In0.25Ga0.75As/AlAs0.0625P0.75Sb0.1875 heterojunction, strained to Ge (110)
functional: ML-HSE06 with spin–orbit coupling
remark: this method failed a lab check
valence band offset (In0.25Ga0.75As relative to AlAs0.0625P0.75Sb0.1875): 0.58 eV

NiAl4GeO9 (Cc)
functional: ML-r2SCAN+U
remark: without LO-TO splitting
maximum zone-center phonon frequency (no LO-TO splitting): 834 cm⁻¹

SrCa7Pr2Ho14Zr8N32 (No. 1), (101) slab
functional: ML-r²SCAN
remark: 4f levels left out
ionisation energy: 3.28 eV

RhCuSi2 (No. 129)
functional: ML-r²SCAN
electrical resistivity at 300 K: 16.9 uOhm cm

AuSn2GeTe4 (P-6m2)
functional: ML-r2SCAN+rVV10
G-modulus: 20.2 GPa

Sr2GaGeP (No. 11), point defect P_Ge
functional: ML-DD-RSH-CAM
remark: further charges may be stable
trap level Et − Ev (+/0): 0.42 eV

P4/nmm ZrSiS(001) on R-3 MgTiO3(0001)
functional: ML-r2SCAN+rVV10
remark: this method failed a lab check
W_sep: 0.43 J/m^2

LiLuGeO4 (No. 62)
functional: ML-r²SCAN
hole effective mass: 3.21 m₀